Estimates for ideal, clean interfaces

| compound | functional | remark | work of separation [J/m²] |
|---|---|---|---|
| I-42d AgAlSe2(101) on F-43m ScPdSb(110) | ML-predicted r2SCAN+rVV10 | - | 1.4 |
| LiPd(0001) (P6̄m2)/Sr(101̄1) (P6₃/mmc) junction | ML-predicted r2SCAN+rVV10 | - | 2.4 |
| Si₂N₂O(100) (Cmc2₁)/ScPO₄(110) (I4₁/amd) junction | ML-predicted r2SCAN+rVV10 | - | 1.9 |
| NiB(010) (Cmcm)/ZnAl₂O₄(100) (Fd3̄m) junction | ML-predicted r2SCAN+rVV10 | this method failed a lab check: work of separation | 1.2 |